Surrogate-model predictions

## ScNi2(110) grown on cubic carbon(110)
ML-predicted r²SCAN+rVV10 results
remark: this method failed a lab check: work of separation
work of separation: 4.83 J/m²

## I4/mcm Mo5Si3(110) on P41212 SiO2(100)
ML-predicted r²SCAN+rVV10 results
remark: this method failed a lab check: work of separation
work of separation: 2.64 J/m²

## La2GeI2(0001) grown on IGZO(11-20)
ML-predicted r²SCAN+rVV10 results
work of separation: 0.34 J/m²

## I4/mmm Gd2BiO2(001) on P4/nmm TaMoN(001)
ML-predicted r²SCAN+rVV10 results
work of separation: 2.28 J/m²

## Cmcm CaAg(111) on Cmcm TiSi2(021)
ML-predicted r²SCAN+rVV10 results
work of separation: 1.93 J/m²

## calcium(111) in contact with osmium dioxide (110)
ML-predicted r²SCAN+rVV10 results
remark: this method has passed no lab check, and failed one on pairs that react
work of separation: 3.81 J/m²

## CaZnF4(001) grown on ferroelectric orthorhombic hafnium oxide (100)
ML-predicted r²SCAN+rVV10 results
work of separation: 2.35 J/m²

## yttrium monosilicide (010) grown on lithium niobate (11-20)
ML-predicted r²SCAN+rVV10 results
remark: this method failed a lab check: work of separation
work of separation: 1.62 J/m²

## ZrPtGe(100) grown on bismuth sulfide (100)
ML-predicted r²SCAN+rVV10 results
remark: this method failed a lab check: work of separation
work of separation: 2.62 J/m²

## LaPb3(110) grown on ScPdSb(110)
ML-predicted r²SCAN+rVV10 results
remark: this method failed a lab check: work of separation
work of separation: 1.53 J/m²

## Nb3Pt(100) grown on YAg(100)
ML-predicted r²SCAN+rVV10 results
work of separation: 3.51 J/m²

## copper zinc germanium sulfide (001) grown on aluminum phosphide (100)
ML-predicted r²SCAN+rVV10 results
work of separation: 2.04 J/m²